Predictions of a model fitted to DFT for known or invented materials:

When SnS2(0001) [P-3m1]/LaBr3(10-10) [P63/m] is calculated with ML-r2SCAN+rVV10 with HSE06 band edges, the valence band lineup (SnS2 measured from LaBr3) is 0.38 eV.

We ran ML-r2SCAN+rVV10 with HSE06 band edges on Zr3GeO8(101) [I-42m]/CaF2(111) [Fm-3m] and found that its valence band lineup (Zr3GeO8 measured from CaF2) is 2.58 eV.

We ran ML-r2SCAN+rVV10 with HSE06 band edges on I-42d ZnGeP2(101) on R-3c IrF3(0001) and found that its valence band lineup (ZnGeP2 measured from IrF3) is 0.63 eV.

When PbBr2(100) [Pnma]/TiO2(100) [P42/mnm] is calculated with ML-r2SCAN+rVV10 with HSE06 band edges, the valence band lineup (PbBr2 measured from TiO2) is 0.92 eV.

When YSF(10-10) [P63/mmc]/AgYTe2(100) [P-421m], coincidence cell 2 is calculated with ML-r2SCAN+rVV10 with HSE06 band edges, the valence band lineup (YSF measured from AgYTe2) is -1.98 eV.

When Fm-3m AgBr(100) on P63mc ZnO(11-20) is calculated with ML-r2SCAN+rVV10 with HSE06 band edges, the valence band lineup (AgBr measured from ZnO) is 0.93 eV.

When Fd-3m Si(100) on I4/mcm Ba3SiO5(001), fit 3 is calculated with ML-r2SCAN+rVV10 with HSE06 band edges, the valence band lineup (Si measured from Ba3SiO5) is 1.63 eV.

When LaAlO3(110) [Pm-3m]/La2Hf2O7(110) [Fd-3m] is calculated with ML-r2SCAN+rVV10 with HSE06 band edges, the valence band lineup (LaAlO3 measured from La2Hf2O7) is -0.09 eV.